A machine-learned model estimated all of the following values to approximate the stated functional; they are not calculations or measurements. Some random noise has been added.

Evaluating the work of separation after relaxation for an overlayer of TiN(001) on sinoite-type Si2N2O(110) with 11.1 atoms/nm² of Cl at the buried interface (remark: this method failed its lab check) with ML-estimated r2SCAN+rVV10 gives 0.9 J/m².
The ML-estimated r2SCAN+rVV10 prediction for the relaxed separation work (lower of the values for leaving the impurity on the film or on the substrate) of an interface holding a sheet density of 2.0e14 F atoms per cm² between Cd(0001) and B-ended CuAl2-type Ta2B(001) (remark: this method has passed no lab check, and failed one on pairs that react) is 1.5 J/m2.
Checked the ML-estimated r2SCAN relaxed work of separation (cost per unit area of detaching the film, with the impurity on the more favourable face) for the W(110)/B-ended ScB2(11-21) (aluminium diboride structure) junction incorporating 4.8 atoms of F per square nanometre (remark: not checked against measurements) and got 2.2 J/m².
The predicted relaxed adhesion energy (work per area to split the interface, minimized over which surface keeps the impurity) for a film of Cd(0001) on β-YF3-type YF3(010) with 9.6 atoms/nm² of C at the interface (remark: this method failed a lab check: a work of adhesion's change between two substrates), using ML-estimated r2SCAN+rVV10, is 0.2 J/m2.
Within ML-estimated r2SCAN+rVV10, the relaxed work of separation for the Ru(0001)/TaB(111) (CrB structure) boundary decorated with Ti at a dose of 9.8e14 cm^-2 (remark: this method has passed no lab check, and failed one on pairs that react) comes to 5.30 J/m2.
With ML-estimated r2SCAN+rVV10, the relaxed separation energy per unit area for an interface holding 1.0e15 Mg atoms per square centimetre between Ag(001) and Ru-ended caesium chloride-type RuSi(111) (remark: this method has passed no lab check, and failed one on pairs that react) is 2.19 J/m2.
We consider the TiAl(101)/HfO2(111) (baddeleyite structure) junction incorporating 12.3 atoms/nm² of S (remark: this method failed a lab check: a work of adhesion's change between two substrates), for which the ML-estimated r2SCAN+rVV10 impurity-modified work of separation is 0.6 J/m2.
Result for the interface between Pt(111) and rutile-type TiO2(110) containing S at a dose of 3.9e14 cm^-2 (remark: this method failed a lab check: a work of adhesion's change between two substrates), ML-estimated r2SCAN+rVV10 level, film-substrate work of separation (including relaxation, with the impurity remaining on the surface where it is more stable): about 0.31 J/m2.
The ML-estimated r2SCAN+rVV10 number for the impurity-modified work of separation of an interface holding C at a coverage of 0.75 ML between In(101) and RuB2(210) (ruthenium diboride structure) (remark: this method has passed no lab check, and failed one on pairs that react) is 1.4 J/m2.
With exchange and correlation described by ML-estimated r2SCAN, the film-substrate work of separation (including relaxation, with the impurity remaining on the surface where it is more stable) for Sn(100) in contact with wurtzite-type GaN(10-10) across an interface containing F impurities at 5.2e14 cm⁻² (remark: not checked against measurements) is 1.4 J/m2.
